According to ML-r2SCAN with HSE06 band edges, the O-terminated diamond(110)/TiAl$_{2}$ interface (remark: this method failed a lab check) has an n-SBH of 3.11 eV.

According to ML-r2SCAN with HSE06 band edges, the AlN(000-1)/Mo$_{2}$B interface (remark: this method failed a lab check) has an n-SBH of 2.32 eV.

According to ML-r2SCAN with HSE06 band edges, the GaP(001)/Ir$_{2}$P interface (remark: this method failed a lab check) has an n-SBH of 1.16 eV.

At the ML-r2SCAN with HSE06 band edges level, the GaAs(001)/AuAl$_{2}$ interface (remark: this method failed a lab check) shows an n-SBH of 0.74 eV.

According to ML-r2SCAN with HSE06 band edges, V3Ge on InAlAs2(001) (remark: this method failed a lab check) has an n-SBH of 0.61 eV.

According to ML-r2SCAN with HSE06 band edges, Li on 6H-SiC(000-1) (remark: this method failed a lab check) has an n-SBH of 2.11 eV.

According to ML-r2SCAN with HSE06 band edges, LaCu2 on Ge(111) (remark: this method failed a lab check) has an n-SBH of 0.41 eV.

According to ML-r2SCAN with HSE06 band edges, the 4H-SiC(000-1)/Mg$_{2}$Cu interface (remark: this method failed a lab check) has an n-SBH of 1.77 eV.